Estimates, from a fitted model

For each compound: ML-estimated elastic modulus E [GPa]; ML-estimated shear modulus [gigapascals]; ML-estimated bulk modulus K [GPa]; ML-estimated melting point [K]; ML-estimated Debye temperature θ_D [K]
CoPtWC<sub>3</sub>: 292, 117, 283, 1743, 414
Hf<sub>2</sub>Ge<sub>0.95</sub>Si<sub>0.05</sub>: 230, 94, 143, 2531, 330
LaTaNbO: 132, 48.6, 128, 1952, 240
Al<sub>2.14</sub>Pd<sub>2</sub>Sn<sub>0.86</sub>: 138, 50, 123, 1338, 317
Si2Bi2O7: 107, 44.0, 72, 1301, 362
Ga<sub>4</sub>N: 119, 48.5, 77, 749, 320
HfZnNi<sub>2</sub>Sb<sub>2</sub>: 134, 52, 105, 1404, 298
Ba<sub>0.42</sub>Ni<sub>4</sub>Sn<sub>9.58</sub>Sb<sub>2.42</sub>: 108, 41.1, 85, 991, 258
Gd<sub>3</sub>Co<sub>0.2</sub>Ni<sub>1.8</sub>: 54, 20.1, 54, 1055, 183
Zr<sub>4</sub>HCN<sub>4</sub>: 333, 134, 206, 2559, 601
Si<sub>3</sub>Ru (Pm-3m, No. 221): 203, 79, 162, 1376, 466
Ti<sub>0.65</sub>Ta<sub>0.055</sub>Hf<sub>0.055</sub>V<sub>0.24</sub>C (Fm-3m, No. 225): 454, 191, 252, 2900, 797
Zr0.4Nb0.6C: 472, 195, 263, 3448, 746
Ta<sub>7.4</sub>Ni<sub>5.6</sub>: 264, 97, 228, 1927, 322
Ti<sub>3</sub>Na<sub>3</sub>Zr<sub>2</sub>N<sub>2</sub>: 105, 42.0, 76, 1453, 372
CdTiPd<sub>2</sub>Sb<sub>2</sub>: 92, 33.4, 96, 1163, 236